LaRe5Cu2 (Immm, no. 71) | ML-DFT (r2SCAN) | intensity reflection coefficient at 550 nm 58 %
Re3S4Cl (P-1, no. 2) | ML-DFT (r2SCAN) | Eg (r2SCAN, no SOC) 1.7 eV
Sc4SbAsS2 (P2/m, no. 10) | ML-DFT (r2SCAN) | estimated electronic band gap Eg with SOC included 0.0 eV
Pt4Ca (I4/mmm, no. 139) | ML-DFT (r2SCAN) | CIELAB lightness L* 83
Tl2GeF6 (P-3m1) | ML-DFT (r2SCAN) | estimated minimum vertical gap between the valence and conduction bands 5.4 eV
Cd5In6Ag4Au10 (Cmc21, no. 36) | ML-DFT (r2SCAN) | ε2 at 633 nm 15
rhombohedral CdCN2(11-20) with a trigonal MgO2H2(0001) overlayer | ML-r2SCAN+rVV10 | shortest film–substrate distance 1.8 Å
Mn7Al12 (P-1, no. 2) | ML-DFT (r2SCAN) | elastic modulus c44 78 GPa
Y2NiSiO6 (C2/m, no. 12) | ML-r2SCAN+U shifted to the HSE06 gap | lowest photon energy with direct absorption coefficient α_dir ≥ 1 μm⁻¹ 5.3 eV
LiMgH3 (C2/m, no. 12) | ML-DFT (r2SCAN) | energy of cohesion 2.3 eV/atom
MgTh2O5 (C2/c, no. 15) | ML-hybrid DFT (HSE06) | estimated minimum vertical gap between the valence and conduction bands 5.7 eV
CaYNi4N4 (P4/mmm, no. 123) | ML-DFT (r2SCAN) | Debye temp. 546 K